Output of a DFT surrogate for known or invented materials (not calculations):

Within ML-r2SCAN+rVV10, non-crystalline Si–B–Zr–Al–O–N (19.6 at.% Si, 14.3 at.% B, 2.3 at.% Zr, 1.5 at.% Al, 52.4 at.% O and 10 at.% N) (remark: a learned potential made the glass) is found to have a formation energy per atom of -2.51 eV/atom.